Q: What does ML-r²SCAN+rVV10 give for LiBi3S5 (P-1)?
A: The hole mass is 0.8 m_e.

Q: What does ML-r²SCAN+rVV10, without spin-orbit coupling, averaged at 300 K, over all directions give for In3AlS6 (R3)?
A: The mean hole mass is 1.3 mₑ.

Q: What does ML-r²SCAN+rVV10 give for Cs2LiCuTe2 (Ibam)?
A: The hole mass is 1.1 m_e.

Task: estimate the ML-r²SCAN+U result for V3Sb3W4S11O11 (P-1).
Answer: hole mass 4 m_e